# Values estimated by a neural network for real and hypothetical materials (not calculations)

a-GeYTaON (25 at.% Ge, 8.3 at.% Y, 4.5 at.% Ta, 38.5 at.% O and 23.6 at.% N) | ML-r2SCAN (remark: a learned potential made the glass) | formation energy per atom (ΔE_f) -1.89 eV per atom
a-Ga–Si–Se–S (14 at.% Ga, 3 at.% Si, 52 at.% Se and 31 at.% S) | ML-r²SCAN+D3 (remark: a learned potential made the glass) | formation energy per atom (ΔE_f) -0.18 eV per atom
amorphous Sb52Y30Sr18 oxynitride with 22% N | ML-r2SCAN (remark: a learned potential made the glass) | formation energy per atom (ΔE_f) -2.15 eV per atom
a-Si–As–Sb–Te (11 at.% Si, 22 at.% As, 30 at.% Sb and 37 at.% Te) | ML-r²SCAN+D3 (remark: a learned potential made the glass) | formation energy per atom (ΔE_f) 0.05 eV per atom
amorphous Ta12S12Te76 | ML-r²SCAN+D3 (remark: a learned potential made the glass) | formation energy per atom (ΔE_f) -0.06 eV per atom
a-Ge–Sb–S (15 at.% Ge, 11 at.% Sb and 74 at.% S) | ML-r²SCAN+D3 (remark: a learned potential made the glass) | formation energy per atom (ΔE_f) -0.15 eV per atom
a-Ga–Si–Sb–Se (10 at.% Ga, 25 at.% Si, 14 at.% Sb and 51 at.% Se) | ML-r²SCAN+D3 (remark: a learned potential made the glass) | formation energy per atom (ΔE_f) -0.27 eV per atom
amorphous Si46Mg29Ti13Sc12 oxide | ML-r2SCAN (remark: a learned potential made the glass) | formation energy per atom (ΔE_f) -3.04 eV per atom
a-SiYON (25.9 at.% Si, 12.8 at.% Y, 41.7 at.% O and 19.6 at.% N) | ML-r2SCAN (remark: a learned potential made the glass) | formation energy per atom (ΔE_f) -2.56 eV per atom
amorphous Si58Ta42 oxynitride with 40% N | ML-r2SCAN (remark: a learned potential made the glass) | formation energy per atom (ΔE_f) -2.07 eV per atom
a-Si–Se–S (26 at.% Si, 26 at.% Se and 48 at.% S) | ML-r²SCAN+D3 (remark: a learned potential made the glass) | formation energy per atom (ΔE_f) -0.46 eV per atom
a-Ga–Ge–Te (7 at.% Ga, 43 at.% Ge and 50 at.% Te) | ML-r²SCAN+D3 (remark: a learned potential made the glass) | formation energy per atom (ΔE_f) 0.02 eV per atom
amorphous As62Al33Y5 oxide | ML-r2SCAN (remark: a learned potential made the glass) | formation energy per atom (ΔE_f) -2.38 eV per atom
amorphous Si25Ge6S41Te28 | ML-r²SCAN+D3 (remark: a learned potential made the glass) | formation energy per atom (ΔE_f) -0.35 eV per atom
a-Ge–Sb–Te (15 at.% Ge, 16 at.% Sb and 69 at.% Te) | ML-r²SCAN+D3 (remark: a learned potential made the glass) | formation energy per atom (ΔE_f) 0.04 eV per atom
amorphous Sb62Te38 | ML-r²SCAN+D3 (remark: a learned potential made the glass) | formation energy per atom (ΔE_f) 0.01 eV per atom
amorphous silicon tantalum magnesium oxide (Ta/(Si+Ta+Mg) = 0.36, Mg/(Si+Ta+Mg) = 0.2) | ML-r2SCAN (remark: a learned potential made the glass) | formation energy per atom (ΔE_f) -2.94 eV per atom
amorphous silicon scandium strontium oxide (Sc/(Si+Sc+Sr) = 0.37, Sr/(Si+Sc+Sr) = 0.25) | ML-r2SCAN (remark: a learned potential made the glass) | formation energy per atom (ΔE_f) -3.34 eV per atom
a-GeAlLaON (23.3 at.% Ge, 10.5 at.% Al, 3.8 at.% La, 51.2 at.% O and 11.2 at.% N) | ML-r2SCAN (remark: a learned potential made the glass) | formation energy per atom (ΔE_f) -2.23 eV per atom
amorphous silicon strontium lanthanum oxide (Sr/(Si+Sr+La) = 0.4, La/(Si+Sr+La) = 0.08) | ML-r2SCAN (remark: a learned potential made the glass) | formation energy per atom (ΔE_f) -3.19 eV per atom
a-Ga–Ge–Sb–Se (15 at.% Ga, 6 at.% Ge, 10 at.% Sb and 69 at.% Se) | ML-r²SCAN+D3 (remark: a learned potential made the glass) | formation energy per atom (ΔE_f) -0.27 eV per atom
amorphous Ga42Te26Si3Se29 | ML-r²SCAN+D3 (remark: a learned potential made the glass) | formation energy per atom (ΔE_f) -0.43 eV per atom
a-Ge–Si–Te–Se (44 at.% Ge, 10 at.% Si, 25 at.% Te and 21 at.% Se) | ML-r²SCAN+D3 (remark: a learned potential made the glass) | formation energy per atom (ΔE_f) 0.00 eV per atom
a-Ge–As–Sb–Se (6 at.% Ge, 25 at.% As, 20 at.% Sb and 49 at.% Se) | ML-r²SCAN+D3 (remark: a learned potential made the glass) | formation energy per atom (ΔE_f) -0.07 eV per atom